Surrogate-model predictions

| formula | space group | system | method | remark | result |
|---|---|---|---|---|---|
| m-zirconium dioxide | - | complex of Cd at the Zr position and vanadium at an interstitial site | estimated HSE06 | - | E_b (Cd_Zr′′ + vanadium_i^• ⇌ (Cd_Zr–vanadium_i)′, positive if bound) 1.01 eV |
| HfZrO4 | Pc | substitutional Al on the Zr site adjacent to a single W atom replacing Hf, an ordered alloy | ML-HSE06 | shallow levels aren't counted | transition level for +1/0 relative to the VBM 3.35 eV |
| β-Ga2O3 | C2/m | one Cl atom in place of a host O atom adjacent to the Se_O substitutional defect | ML-estimated HSE06 | - | defect-pair binding energy for Cl_O(+1) + Se_O(0) → Cl_O–Se_O(+1) 0.04 eV |
| zircon-type ZrSiO4 | - | C replacing an O atom next to Zn replacing a Si atom | ML-HSE06 | - | binding energy (positive if they attract) (C_O(+6) + Zn_Si(0) → C_O–Zn_Si(+6)) 3.1 eV |
| molybdenite (MoS2) | P63/mmc | Ca-on-Mo substitution and Ni occupying one Mo site on neighbouring sites | ML-HSE06 | shallow levels aren't counted | ε(-1/-2) referenced to the valence band edge 0.82 eV |
| rhombohedral LaAlO3 | - | nearest-neighbour pair of Na at an interstitial site and In occupying one La site | ML-estimated HSE06 | shallow levels aren't counted | transition level above valence band (+2/+1) 0.11 eV |
| cubic BAs | F-43m | calcium replacing a boron atom next to a hydrogen atom at an interstitial site | estimated HSE06 | - | binding energy when E_F lies at mid-gap 1.29 eV |
| monoclinic HfO2 | - | C atom at an interstitial site in charge state +2 | surrogate HSE06 | - | kinetic barrier to long-range diffusion 1.35 eV |
| alpha-quartz GeO2 | P3121 | substitutional sulfur on the oxygen sublattice next to a fluorine atom at an interstitial site | ML-estimated HSE06 | shallow levels aren't counted | transition level for 0/-1 relative to the VBM 2.99 eV |
| cubic GaP | - | complex of magnesium in place of one gallium atom and a missing gallium atom | surrogate HSE06 | - | reaction energy gain for Mg_Ga(-1) + v_Ga(-2) → Mg_Ga–v_Ga(-3) -0.37 eV |
| GaN | P63mc | P migration by the vacancy mechanism, wurtzite, on Ga's site, paired with a vacancy of Ga, charge -1 | ML-predicted r2SCAN | - | migration barrier 3.44 eV |
| α-quartz SiO2 | - | Cu in interstitial configuration in the +2 charge state | surrogate HSE06 | - | diffusion barrier 0.14 eV |
| 4H-SiC | - | -1 state of Mn_C–V_C pair | ML-r2SCAN | - | migration barrier 4.12 eV |
| InGaZnO4 | P2/m | Ti replacing a Zn atom paired with a K atom at an interstitial site, an ordered alloy | estimated HSE06 | - | complex binding energy for total charge +3 -0.66 eV |
| zinc-blende InP | - | H interstitial beside Ga substituting for P | ML-predicted HSE06 | - | binding energy for E_F pinned at mid-gap 0.96 eV |
| anatase TiO2 | I41/amd | Sc substituting for Ti beside Hf in place of one Ti atom | ML-estimated HSE06 | shallow levels aren't counted | CBM-referenced depth of ε(+1/0) 2.89 eV |
| hafnon, HfSiO4 | - | complex of Ta in place of one Si atom and a Fe interstitial | ML-HSE06 | - | binding energy of the +3 complex -0.54 eV |
| silicon | - | W_Si-Cu_i complex | ML-estimated HSE06 | shallow levels aren't counted | thermodynamic charge transition level (+1/0) from the valence band 0.87 eV |
| bixbyite In2O3 | - | Mn_In substitution beside Ge in place of one In atom | surrogate HSE06 | shallow levels aren't counted | transition level for +3/+2 relative to the VBM 0.28 eV |
| β-Si3N4 | - | first-neighbour pair formed by one P atom in place of a host Si atom and a single Ta atom replacing Si | estimated HSE06 | - | binding energy of the complex formed via P_Si(-1) + Ta_Si(+1) → P_Si–Ta_Si(0) 1.77 eV |
| cubic GaAs | - | V_As-Fe_i pair | surrogate HSE06 | shallow levels aren't counted | thermodynamic +2/+1 level above the valence band 0.14 eV |
| α-Al2O3 | - | Mn on Al's site next to Y on Al's site | ML-estimated HSE06 | shallow levels aren't counted | (+1/0) level measured from the valence band maximum 2.22 eV |
| ZnO | - | diffusing Ru interstitials carrying total charge +1, wurtzite | ML-estimated HSE06 | - | rate-limiting migration barrier 0.86 eV |
| sinoite (Si2N2O) | - | complex of a Hf_Si substitution and a vacancy on the O site | ML-estimated HSE06 | - | binding energy of the pair in charge state +2 1.37 eV |